Predictions of a model fitted to DFT for known or invented materials.

the delafossite PtCoO$_2$(0001)/fcc Pd(111) interface, coincidence cell 4 was studied in ML-r2SCAN+rVV10 (remark: this method failed a lab check), where its work of separation equals 5.2 J/m². the hexagonal Hf(10$\bar{1}$0)/tetragonal MnIr(110) interface was studied in ML-r2SCAN+rVV10 (remark: this method failed a lab check), where its work of separation equals 4.9 J/m².